Estimates, from a fitted model

Columns: ML-estimated Debye temperature [K]; ML-estimated atomic volume [Å³]; ML-estimated enthalpy of formation from the elements [eV atom⁻¹]
sodium chromium phosphide (NaCr<sub>6</sub>P<sub>4</sub>) = 459 13.61 -0.47
thulium aluminum carbide (TmAl<sub>2</sub>C<sub>2</sub>) = 583 12.75 -0.57
Zr2Mg = 325 23.1 -0.05
YbSi3Ni5 = 388 12.80 -0.67
LaRh<sub>2</sub>As<sub>1.9</sub>Co<sub>0.1</sub> = 306 18.09 -0.98
MgSi<sub>0.2</sub>Sn<sub>0.8</sub>N<sub>2</sub> = 542 12.98 -0.69
calcium yttrium nickel oxide (CaY<sub>2</sub>NiO<sub>5</sub>) = 447 12.42 -3.13
Mo-Re compound Mo<sub>0.69</sub>Re<sub>0.31</sub> = 384 15.24 0.02
strontium chromium antimonide (SrCr<sub>2</sub>Sb<sub>2</sub>) = 214 24.2 -0.44
La-Bi-Au compound LaBiAu = 190 27.5 -0.85
Ta-Al-Pb compound TaAlPb [F-43m] = 218 20.5 -0.04
osmium(IV) bromide = 121 29.1 -0.31
Ni2CoGd = 278 15.11 -0.27
vanadium palladium oxide (V<sub>4</sub>Pd<sub>2</sub>O) = 351 12.91 -0.75
Ca<sub>2</sub>Mn<sub>2</sub>NiAs<sub>2</sub>O<sub>2</sub> = 285 15.77 -1.57
Zr-Ni-Co-Bi compound ZrNi<sub>0.06</sub>Co<sub>0.94</sub>Bi = 318 19.55 -0.50
Tb-Sc compound TbSc<sub>2</sub> = 251 27.2 -0.11
indium gallium phosphide (In<sub>0.8</sub>Ga<sub>0.2</sub>P) = 323 24.3 -0.38
CeIrAl = 213 20.0 -0.89
RbZn2As2HO8 = 285 14.99 -1.70
calcium neodymium copper oxide (CaNdCuO<sub>4</sub>) = 442 12.49 -2.58
DyScCu2Sn2 = 337 20.3 -0.63
Y-Ga-Ni compound YGa<sub>9</sub>Ni<sub>3</sub> = 374 15.72 -0.42
Y2S0.98Se0.02O2 = 463 16.35 -3.68
TaSiS [Pnma] = 407 16.11 -0.87
Nd-Y compound Nd<sub>0.5</sub>Y<sub>0.5</sub> [R-3m] = 186 33.2 -0.06
cerium palladium germanide (Ce<sub>2</sub>Pd<sub>7</sub>Ge<sub>4</sub>) = 234 17.73 -0.78
HoIAsO = 198 24.2 -2.19
lanthanum aluminum iodide (LaAl<sub>2</sub>I) = 252 28.0 -0.84
Ta-Ru compound Ta<sub>1.5</sub>Ru<sub>0.5</sub> = 320 16.78 -0.30
Li<sub>20</sub>Si<sub>6</sub>Pb<sub>6</sub>W<sub>3</sub> = 268 17.85 -0.23
cobalt iron nickel germanide (Co<sub>0.83</sub>Fe<sub>0.17</sub>NiGe) [P6<sub>3</sub>/mmc] = 365 11.91 -0.26